Estimates only: a machine-learned model predicted what each named method would give, and no value below is a calculation or measurement. Some random noise has been added.

In the case of an extra H atom between lattice sites at the interface of SiGe (001) with an overlayer of ZrGe (FeB type) (remark: an idealized interface), the segregation energy per dopant atom from ML-r2SCAN is -1.95 eV.
Density functional theory with ML-r2SCAN+rVV10 puts the work of separation for an interface holding 9.8e14 atoms/cm² of N between Zn (0001) and C-terminated WC (0001) (remark: this method has passed no lab check, and failed one on pairs that react) at 1.4 J m⁻².
Result for a substitutional Hf impurity paired with Pt at an interstitial site in Ge, ML-HSE06 level, Eb for neutral pair from neutral constituents (isolated defects minus complex): 2.66 eV.
Note that the ML-r2SCAN relaxed work of separation for the In (101)/MgF2 (110) interface with F at a coverage of 0.91 ML (remark: not checked against measurements) is 0.76 J m⁻².
For Ta2Si on Si (001) with a substitutional Be atom at the interface (remark: an idealized interface), the ML-r2SCAN dopant segregation energy is about -1.94 eV.
Q: What is the ML-HSE06 pair binding energy for neutral defects (positive if bound) for a Te monovacancy complexed with Na on the Zn site in zinc telluride? A: 2.43 eV.
